PbCdO3 (Pnma); ML-r²SCAN shifted to the HSE06 gap; birefringence at 589 nm: 0.10
LiFrSnF6 (No. 149); ML-r²SCAN shifted to the HSE06 gap; birefringence at 589 nm: 0.004
C12H11BrO4Te (No. 2); ML-r²SCAN+rVV10 shifted to the HSE06 gap; birefringence at 589 nm: 0.4
Ga2Ge2S7 (P21/c); ML-r²SCAN shifted to the HSE06 gap; birefringence at 589 nm: 0.09
GeH2Br2 (C2/m); ML-r²SCAN+rVV10 shifted to the HSE06 gap; birefringence at 589 nm: 0.18
C4H4Mo2As2O6 (P21/c); ML-r²SCAN+rVV10 shifted to the HSE06 gap; birefringence at 589 nm: 0.22
GeWO5 (No. 4); ML-r²SCAN shifted to the HSE06 gap; birefringence at 589 nm: 0.13
CsLiPbSe2 (No. 12); ML-r²SCAN+rVV10 shifted to the HSE06 gap; birefringence at 589 nm: 0.3
Li2LaCeTe4 (No. 10); ML-r²SCAN+rVV10 shifted to the HSE06 gap; birefringence at 589 nm: 0.14
C10H8F2I2N2Pt (C2/c); ML-r²SCAN+rVV10 shifted to the HSE06 gap; birefringence at 589 nm: 0.4
V2BrClF4 (No. 10); ML-r²SCAN+U shifted to the HSE06 gap; birefringence at 589 nm: 0.3
MgSe (No. 136); ML-r²SCAN shifted to the HSE06 gap; birefringence at 589 nm: 0.013
Cs2SeI2Br4 (No. 87); ML-r²SCAN+rVV10 shifted to the HSE06 gap; birefringence at 589 nm: 1.2
La3MnO4F2 (P-1); ML-r²SCAN+U shifted to the HSE06 gap; birefringence at 589 nm: 0.24
Pb2HgF6 (No. 71); ML-r²SCAN shifted to the HSE06 gap; birefringence at 589 nm: 0.008
As6O13 (No. 11); ML-r²SCAN shifted to the HSE06 gap; birefringence at 589 nm: 0.08
Sr2Cr6As4O21 (No. 14); ML-r²SCAN+U shifted to the HSE06 gap; birefringence at 589 nm: 0.05
RbKPuCl6 (No. 9); ML-r²SCAN+U+rVV10 shifted to the HSE06 gap; birefringence at 589 nm: 0.03
SrNb2Fe3GeO12 (Fmm2); ML-r²SCAN+U shifted to the HSE06 gap; birefringence at 589 nm: 0.15
SrPt(PO4)2 (I-4); ML-r²SCAN shifted to the HSE06 gap; birefringence at 589 nm: 0.12
AgY3GeS7 (No. 173); ML-r²SCAN shifted to the HSE06 gap; birefringence at 589 nm: 0.04
Th3Ta3AlN10 (No. 6); ML-r²SCAN shifted to the HSE06 gap; birefringence at 589 nm: 0.24
Mg4Al2Te7 (P21); ML-r²SCAN shifted to the HSE06 gap; birefringence at 589 nm: 0.023
GeH2I2 (C2/m); ML-r²SCAN+rVV10 shifted to the HSE06 gap; birefringence at 589 nm: 0.3